Machine-learning estimates, not calculations

We ran ML-predicted HSE06 hybrid DFT on a Nb atom occupying a Zr lattice site paired with a Ti atom occupying a Zr lattice site (NbZr–TiZr) in monoclinic zirconia (remark: shallow levels aren't counted) and found that its (0/-1) CTL above the VBM is 4 eV.
When a Ca atom occupying an Al lattice site paired with a Mn atom occupying an Al lattice site (CaAl–MnAl) in aluminum nitride is calculated with estimated HSE06 hybrid DFT (remark: shallow levels aren't counted), the (-1/-2) CTL above the VBM is 3.11 eV.
We ran surrogate HSE06 hybrid DFT on a Fe atom occupying an Al lattice site paired with a Mg atom occupying an Al lattice site (FeAl–MgAl) in alpha-alumina (remark: shallow levels aren't counted) and found that its (+2/+1) CTL above the VBM is 0.16 eV.
We ran ML-HSE06 hybrid DFT on an As substitutional paired with a Pd substitutional (AsSi–PdSi) in silicon (remark: shallow levels aren't counted) and found that its (+1/0) CTL above the VBM is 0.55 eV.
When an Al atom occupying a Si lattice site paired with a Cl atom occupying a C lattice site (AlSi–ClC) in 4H-silicon carbide in P63mc, #186 is calculated with surrogate HSE06 hybrid DFT (remark: shallow levels aren't counted), the (0/-1) CTL above the VBM is 2.94 eV.
When Lu on Hf's site next to interstitial O in monoclinic HfO2 in P21/c is calculated with ML-estimated HSE06 hybrid DFT (remark: shallow levels aren't counted), the (0/-1) CTL above the VBM is 1.22 eV.
When an Al atom occupying a Ga lattice site paired with a Be atom occupying an In lattice site (AlGa–BeIn) in IGZO in P2/m, #10 (atomically ordered alloy) is calculated with estimated HSE06 hybrid DFT (remark: shallow levels aren't counted), the (0/-1) CTL above the VBM is 0.79 eV.
When a Mo atom occupying a Ga lattice site paired with a Si atom occupying a Ga lattice site (MoGa–SiGa) in gallium nitride is calculated with ML-HSE06 hybrid DFT (remark: shallow levels aren't counted), the (+4/+3) CTL above the VBM is 0.29 eV.